# Machine-learning estimates for known or invented materials

| crystal | symmetry | system | method | result |
|---|---|---|---|---|
| Cs12Mn2Fe3Ag3F32 | P1 | - | ML-r²SCAN | estimated energy gap 1.02 eV |
| MgAs2Pt2Au | C2/m | - | ML-r²SCAN | free-carrier plasma frequency 4.02 eV |
| Nb4NiAl | P4/mcc | (211) surface | ML-r²SCAN | r²SCAN adsorption energy of H -1.12 eV |
| AgCo5O8 | I-4m2 | - | ML-r²SCAN | clamped-ion permittivity ε∞ computed with the r2SCAN functional 8.5 |